Estimated by a model fitted to DFT

| crystal | system | theory | result |
|---|---|---|---|
| 4H-SiC | In(Si)–As(Si) complex | estimated HSE06 | pairing energy (energy cost of separating the pair) for As(Si)^{•} + In(Si)^{×} ⇌ (As(Si)-In(Si))^{•} 0.08 eV |
| ferroelectric orthorhombic HfO2 | Vac(Hf)–Vac(Hf) complex | ML-HSE06 | pairing energy (energy cost of separating the pair) for neutral pair from neutral constituents 1.51 eV |